{"formula": "Cd(0001) contact to monolayer MoS₂", "xc": "ML-r2SCAN+rVV10 with HSE06 band edges", "remark": "this method failed a lab check", "Schottky barrier height for electrons [eV]": 0.2}
{"formula": "LuScTe₂(101̄7) surface", "sg": "R3̄m, rhombohedral", "xc": "ML-r2SCAN+rVV10", "workfunction [eV]": 3.3}
{"formula": "BaF₂(111) (Fm3̄m) grown on Cu₂SnTe₃(010) (Imm2)", "xc": "ML-r2SCAN+rVV10", "remark": "this method failed a lab check", "interfacial work of separation [J/m2]": 0.3}
{"formula": "LaYO₃ on a monolayer MoS₂ substrate", "xc": "ML-r2SCAN with hybrid band edges", "remark": "a learned potential made the glass; this method failed a lab check", "conduction-band offset ΔE_c (barrier for electrons) [eV]": 3.7}